Ti2CrGe6 (space group C222), (001) surface by ML-RPBE => ΔE_N (RPBE) -0.38 eV
SmNi5B2 (space group P4/mmm), (100) surface by ML-r2SCAN => H adsorption energy (r2SCAN) -0.88 eV